Calculated results with some random noise added

Compound  Space group  Case  Method  Remark  Result
monoclinic HfO2  -  W at the Hf position adjacent to Zr at the Hf position  approximate HSE06 hybrid DFT  some electrons of W_Hf–Zr_Hf(-3) may be the host's own  transition level above valence band (-1/-3) 5.26 eV
alpha-Al2O3  R-3c  C on Al's site next to interstitial H  approximate HSE06 hybrid DFT  C_Al–H_i(+2) may not be converged  transition level above valence band (+2/0) 3.28 eV
zincblende GaAs  -  Te at the As position adjacent to H in an interstitial position  approximate HSE06 hybrid DFT  -  transition level above valence band (+2/0) 0.49 eV
HfSiO4  I41/amd  P on Si's site next to Si on Hf's site  approximate HSE06 hybrid DFT  P_Si–Si_Hf(-4) may not be converged; P_Si–Si_Hf(-5) can rearrange into a lower defect; P_Si–Si_Hf(-5) may not be converged; the host may rearrange around P_Si–Si_Hf(-4)  transition level above valence band (-4/-5) 6.13 eV
monoclinic Ga2O3  -  Be at the Ga position adjacent to Cl at the O position  approximate HSE06 hybrid DFT  -  transition level above valence band (+2/+1) 0.25 eV
InGaZnO4  P2/m, #10  N at the O position, modeled as an ordered alloy  approximate HSE06 hybrid DFT  N_O(+4) may not be converged  transition level above valence band (+4/0) 1.32 eV
m-ZrO2  -  Ge at the Zr position adjacent to a Zr monovacancy  approximate HSE06 hybrid DFT  Ge_Zr–v_Zr(-4) may not be converged; Ge_Zr–v_Zr(-6) may not be converged  transition level above valence band (-4/-6) 4.09 eV
diamond (C)  -  substitutional O impurity adjacent to a substitutional O impurity  approximate HSE06 hybrid DFT  -  transition level above valence band (+1/0) 2.24 eV
cubic Y2O3  Ia-3  Ca on Y's site next to Ca on Y's site  approximate HSE06 hybrid DFT  -  transition level above valence band (0/-2) 1.24 eV
wurtzite GaN  -  O at the N position adjacent to a Ga monovacancy  approximate HSE06 hybrid DFT  -  transition level above valence band (-1/-2) 1.76 eV
2H-AlN  -  Ga at the Al position adjacent to Li at the Al position  approximate HSE06 hybrid DFT  -  transition level above valence band (0/-1) 0.63 eV
A-type La2O3  -  Ge at the La position adjacent to N at the O position  approximate HSE06 hybrid DFT  Ge_La–N_O(+8) may not be converged; Ge_La–N_O(+6) may not be converged  transition level above valence band (+8/+6) 0.16 eV
diamond cubic Si  -  substitutional Au impurity adjacent to F in an interstitial position  approximate HSE06 hybrid DFT  -  transition level above valence band (0/-1) 0.86 eV
Si2N2O  Cmc21  F on O's site next to a vacancy of O  approximate HSE06 hybrid DFT  -  transition level above valence band (-1/-2) 6.21 eV
rhombohedral LaAlO3  R-3c, #167  N at the O position adjacent to Si at the Al position  approximate HSE06 hybrid DFT  -  transition level above valence band (+4/+1) 0.74 eV
β-Si3N4  -  C at the Si position  approximate HSE06 hybrid DFT  -  transition level above valence band (0/-2) 4.41 eV